Approximate values: calculated results with some random noise added.

In the case of Pnnm InS(010) on P42/nmc Zn3P2(101), the electron barrier from Zn3P2 into InS from approximate r2SCAN+rVV10 with HSE06 band edges is -0.80 eV.
With exchange and correlation described by approximate r2SCAN+rVV10 with HSE06 band edges, the electron barrier from Bi2Te2S into CaAgAs for hexagonal CaAgAs(10-10) deposited on rhombohedral Bi2Te2S(0001) is 1.0 eV.
In approximate r2SCAN+rVV10 with HSE06 band edges, the electron barrier from Nd2O2Se into ZnP2 associated with tetragonal ZnP2(001) deposited on trigonal Nd2O2Se(0001) (remark: 4f levels left out) is about -0.5 eV.
For C-type Lu2Si2O7(010) deposited on orthorhombic ThS2(001), we find the approximate r2SCAN+rVV10 with HSE06 band edges electron barrier from ThS2 into Lu2Si2O7 to be 2.6 eV.
If you need the electron barrier from BaMg2P2 into LaCuO2 for rhombohedral LaCuO2(01-12) deposited on trigonal BaMg2P2(0001), approximate r2SCAN+rVV10 with HSE06 band edges gives -0.35 eV.
The entry for zinc-blende BN(110) deposited on monoclinic Nb2O5(100) records the approximate r2SCAN+rVV10 with HSE06 band edges electron barrier from Nb2O5 into BN as 3.4 eV.
Approximate r2SCAN+rVV10 with HSE06 band edges predicts the electron barrier from CuGaSe2 into CdTe for F-43m CdTe(110) on I-42d CuGaSe2(110) to be about -0.10 eV.
Approximate r2SCAN+rVV10 with HSE06 band edges predicts the electron barrier from Bi2GeO5 into PbTiO3 for cubic PbTiO3(100) deposited on orthorhombic Bi2GeO5(100) to be about 0.47 eV.
According to approximate r2SCAN+rVV10 with HSE06 band edges, the electron barrier from HgCdO2 into Si2CN4 for orthorhombic Si2CN4(100) deposited on monoclinic HgCdO2(11-1) equals about 4.2 eV.
Turning to tetragonal AlInP2(100) [zincblende (110)] deposited on orthorhombic HfGeTe4(010), the approximate r2SCAN+rVV10 with HSE06 band edges electron barrier from HfGeTe4 into AlInP2 amounts to 0.59 eV.
